Surrogate-model predictions

{"formula": "wurtzite GaN", "case": "complex of Mn at a Ga site and a Mn atom at an interstitial site", "xc": "estimated HSE06", "binding energy (positive if they attract) (Fermi level at mid-gap) [eV]": 2.15}
{"formula": "monoclinic HfO2", "sg": "P21/c", "case": "Be at a site normally held by Hf and Nb on the Hf sublattice side by side", "xc": "ML-estimated HSE06", "binding energy with pair and constituents neutral [eV]": 2.86}